Rough figures, taken from calculations and perturbed at random

According to approximate HSE06, N on O's site next to N on O's site in α-Al2O3 (remark: the host may rearrange around N_O–N_O(+3)) has a thermodynamic charge transition level (+3/+2) from the valence band of 0.84 eV. At the approximate r2SCAN level, the 0 state of Ar interstitial in YF3 (orthorhombic) (remark: In r2SCAN another form that isn't compact lies up to 0.2 eV below the one that the barrier counts from) shows a diffusion barrier (along [0 1 0]) of 0.52 eV. According to approximate HSE06, substitutional Na on the Zn sublattice beside substitutional Ga on the Zn sublattice in zincite (ZnO) (remark: a level of Na_Zn may be missing) has a neutral complex dissociation energy of 3 eV. According to approximate HSE06, Sc on the Mg site in rock-salt MgO has a ε(+1/0) above the valence band maximum of 6.3 eV. At the approximate HSE06 level, the nearest-neighbour pair of an empty Si lattice site and a single Zr atom replacing Si in alpha-quartz SiO2 [P3221] (remark: Zr_Si–v_Si can rearrange into a lower defect) shows a 0/-1 level relative to the VBM of 2.43 eV. At the approximate HSE06 level, Y on Ca's site next to a vacancy of Ca in CaF2 [Fm-3m] (remark: the host may rearrange around v_Ca(0)) shows a binding energy with pair and constituents neutral of 7.87 eV. According to approximate HSE06, the Al_Ti-H_i pair in rutile TiO2 (remark: sensitive to the host's soft mode) has a transition level above valence band (+1/0) of 0.48 eV. At the approximate HSE06 level, the O_C-V_C pair with charge +2 in SiC [P63mc] (4H) shows a kinetic barrier to long-range diffusion (within the (0 0 1) plane) of 3.96 eV. At the approximate HSE06 level, the Te vacancy and the In_Cd substitutional defect on neighbouring sites in zinc-blende CdTe [F-43m] shows a complex binding energy, In_Cd(+1) + v_Te(0) + 2 e⁻ → In_Cd–v_Te(-1) of 0.73 eV. At the approximate HSE06 level, the F_O-La_Hf pair in polar orthorhombic HfO2 shows a depth of the +1/0 level below the CBM of 5.42 eV. According to approximate HSE06, La_In bound to a nearest-neighbour In vacancy, q = -3 in bixbyite In2O3 has a hopping barrier for long-range diffusion (in all three dimensions) of 2.11 eV. According to approximate HSE06, an Ag atom occupying a Zn site in zinc-blende ZnS has a 0/-1 transition level relative to the CBM (downward) of 2.52 eV.